Surrogate-model predictions for known or invented materials (not calculations)

When orthorhombic Ba2NiRuIn4 (space group Amm2, No. 38) is calculated with ML-r²SCAN, the wavelength of the dip in reflectivity is 482 nm.
We ran ML-r2SCAN+rVV10 with HSE06 band edges on a Fm-3m CaO(100)/P21/m V2O5(001) stack and found that its CBM of the film relative to the substrate is 4.15 eV.